Crystal & Space group & Theory & Result \\
\hline
CrSnF7 & P-1 & ML-r2SCAN+U and HSE06 & electronic permittivity 2.3 \\
ZnSnN$_2$ & Pna2$_1$, orthorhombic & ML-DFT (r2SCAN) & electronic permittivity 7.7 \\
NiNb2S6·4H2O & C2/c & ML-r2SCAN+U and HSE06 & electronic permittivity 4.5 \\
Rb$_2$MoO$_4$ & P$\bar{3}$m1, trigonal & ML-DFT (r2SCAN) & electronic permittivity by r2SCAN 2.6 \\